formula; space group; method; remark; highest zone-center phonon [cm-1]
CoB₂O₄ (cobalt metaborate); C2/c, monoclinic; ML-r²SCAN+U; without LO-TO splitting; 1132
MgAgCl₄; P2₁/c, monoclinic; ML-r²SCAN+rVV10; without LO-TO splitting; 336
Ni₄Am₂CeCa₆O₁₆; P6₃/mmc, hexagonal; ML-r²SCAN+U; without LO-TO splitting; 680
TmTlSe₂; R-3m, rhombohedral; ML-r²SCAN+rVV10; without LO-TO splitting; 175
NaNdO2; R-3m; ML-DFT (r2SCAN); without LO-TO splitting; 460
Cr₂RhO₆; P2₁/c, monoclinic; ML-hybrid DFT (HSE06); without LO-TO splitting; 734
Rh₂Li₄B; I4/mmm, tetragonal; ML-DFT (r2SCAN); without LO-TO splitting; 793
LiMgN (lithium magnesium nitride); P2₁3, cubic; ML-DFT (r2SCAN); without LO-TO splitting; 620
RhMnGd₁₀O₁₉; C2/m, monoclinic; ML-PBEsol+U; without LO-TO splitting; 656
ScSr₃Sb₃; P2₁/c, monoclinic; ML-DFT (r2SCAN); without LO-TO splitting; 245
Au₁₆Cu₂Ga₂In₄Y₃; P-4, tetragonal; ML-DFT (r2SCAN); without LO-TO splitting; 206
Ti32P21C8O3; P3121; ML-DFT (r2SCAN); without LO-TO splitting; 669